Working with Pd0.98Zr0.02OS (Pbca)? Remember its ML-estimated band-gap energy is 0.31 eV.

Working with Ag$_2$GeS$_2$Se? Remember its ML-estimated band-gap energy is 1.83 eV.

Working with SiSe0.2S1.8? Remember its ML-estimated band-gap energy is 3.46 eV.

Working with LiBiSe$_2$? Remember its ML-estimated band-gap energy is 0.26 eV.